Surrogate-model predictions

We ran surrogate HSE on a pair made of substitutional carbon on the oxygen site and the vanadium interstitial in HfO2 in Pca21 and found that its pair binding energy (EF at midgap, > 0 is attractive) is 2.35 eV.
We ran ML-estimated HSE06 on substitutional Ta on the Ga sublattice paired with an extra, interstitial N atom in β-Ga2O3 and found that its binding energy with the Fermi level at the host's own trapped hole's level is -1.9 eV.
We ran ML-predicted HSE06 on a single Cl atom replacing C in the first coordination shell of Y occupying one C site in 3C-SiC and found that its binding energy associated with Cl_C(+2) + Y_C(-1) → Cl_C–Y_C(+1) is 1.22 eV.
When the S_Si-Ni_i complex in silicon is calculated with ML-HSE06, the stabilization energy of the pair in S_Si(+1) + Ni_i(0) → S_Si–Ni_i(+1) is 0.2 eV.